Machine-learning estimates, not calculations

Calculations on O-site Si paired with Zr-site La in monoclinic zirconium oxide [P21/c, monoclinic] with estimated HSE06 (remark: shallow levels aren't counted) yield a (0/-1) acceptor level above the valence band of 3.18 eV.
With ML-predicted HSE06, we obtain for Sc on Al's site next to interstitial N in θ-Al2O3 [C2/m] (remark: shallow levels aren't counted) a (0/-1) acceptor level above the valence band of 2.9 eV.